Estimated by a model fitted to DFT

ML-predicted r2SCAN predicts that Mg hopping between interstitial positions in trisilicon tetranitride [No. 176] (β-phase, neutral charge state) has a migration barrier of 0.32 eV.